Estimates, from a fitted model

Columns: ML-estimated index n; ML-estimated band gap [eV]
Na2BH4ClSe4 | 1.92 3.45
CuI2 | 2.86 1.48
Ba3Ga2O6 | 1.88 4.27
Rb2SeS4 | 2.07 2.24
Au5Y2Br21 | 2.27 1.96
Ba2ZrSi2O8 | 1.77 5.98
TaFe3O7 | 2.44 2.01
CaK2N4Cl4O2 | 1.60 3.40